Throughout this document, values are a machine-learned model's estimates of what the named functional would produce, not calculations or measurements. Some random noise has been added.

Note that the ML-estimated HSE06 complex binding energy for neutral pair from neutral constituents (isolated defects minus complex) for a pair made of the silicon vacancy and a substitutional antimony impurity at the germanium site in zinc-blende Si0.5Ge0.5 (alloy with ordered site occupancy) is 1.6 eV.
What does ML-estimated HSE06 give for the binding energy of the added interstitial of the Mo_i defect held at a vacant site bordered by four Sn in substitutional positions in diamond-cubic Ge (remark: all defects neutral)? 2.1 eV.
In ML-estimated HSE06, the binding energy (positive if they attract) (between neutral defects) associated with Se on Si's site next to interstitial S in zinc-blende SiGe (F-43m, an ordered alloy) is 1.0 eV.
Checked the ML-estimated HSE06 vacancy-dopant cluster binding energy (amount by which the neutral cluster lies below all its isolated neutral parts) for a vacancy with one Sn and one C on neighbouring lattice sites in diamond-cubic Ge (Fd-3m) and got about 1.1 eV.
Result for the fluorine-palladium pair (F$_\text{Si}$–Pd$_\text{i}$) in silicon-I, ML-estimated HSE06 level, binding energy (positive if bound) for neutral defects: 2.6 eV.
When the F_i defect held at a complex of one vacancy and two Ga on adjoining lattice sites in diamond-cubic Ge (Fd-3m) is treated with ML-estimated HSE06, the interstitial detachment energy (cost of moving the added interstitial far from the cluster, all species neutral) is 3.0 eV.
For one fluorine atom in an interstitial position added to the dopant-decorated vacancy C4V in diamond-cubic Ge, we find the ML-estimated HSE06 interstitial detachment energy (cost of moving the added interstitial far from the cluster, all species neutral) to be 1.8 eV.
Here the interstitial detachment energy (cost of moving the added interstitial far from the cluster, all species neutral) for the defect in diamond cubic Si (Fd-3m) made by adding an extra aluminum atom between lattice sites to a monovacancy with one C substituted in its first shell is given by ML-estimated HSE06 as 6.25 eV.
For a Ba atom occupying a Si lattice site paired with O at an interstitial site (Ba_{Si}–Oᵢ) in zinc-blende GeSi (F4̄3m, an ordered alloy), the binding energy of the complex for neutral defects (isolated defects minus complex) expected from ML-estimated HSE06 is 1.41 eV.
For a nearest-neighbor Cu_i–Zr_Ge pair in zincblende Si0.5Ge0.5 (F-43m, cubic, compositionally ordered alloy), the ML-estimated HSE06 binding energy (positive if they attract) (between neutral defects) is 1.1 eV.
The entry for a Ti interstitial defect paired with a substitutional vanadium impurity in diamond cubic silicon records the ML-estimated HSE06 binding energy (positive if they attract) (between neutral defects) as 1.3 eV.
For Ge containing tungsten at an interstitial site attached to a vacant site bordered by two Al in substitutional positions (remark: all defects neutral), we find the ML-estimated HSE06 interstitial-to-cluster binding energy to be 3.34 eV.
In this work, the total complex binding energy (summed formation energies of the neutral constituents minus that of the neutral cluster) for a single BSV defect in Ge at the ML-estimated HSE06 level is 2.4 eV.
